These calculated values have been blurred a little, so none is exact

1. monoclinic HfO2 in P21/c, La on Hf's site next to Lu on Hf's site: approximate DFT-HSE06 binding energy (positive if they attract) (La_Hf(-1) + Lu_Hf(-1) → La_Hf–Lu_Hf(-2)) -0.29 eV
2. wurtzite gallium mononitride in P6₃mc, No. 186, complex formed by a Si atom occupying a Ga lattice site and a F interstitial defect: approximate DFT-HSE06 (remark: F_i can rearrange into a lower defect) binding energy (positive if they attract) (between neutral defects) 2.81 eV